# Approximate values from a learned model (not simulated directly)

[ML-r2SCAN+rVV10 shifted to the HSE06 gap] Zr5Si16Te22 (Pnma): efficiency of an ideal solar cell 0.5 μm thick by direct absorption = 17 %
[ML-r2SCAN+U] Co₁₈O₂₇RuSbV (Cmc2₁): electron density of states mass = 7 m_e
[ML-r2SCAN with spin–orbit coupling] sodalite-type ClGa₃Li₄O₁₂Si₃: r2SCAN gap with the coupling = 5.1 eV
[ML-DD-r2SCANH with spin-orbit coupling] Be₃HgS₄ (R3m): excess of the least direct gap over the band gap by DD-r2SCANH = 0.16 eV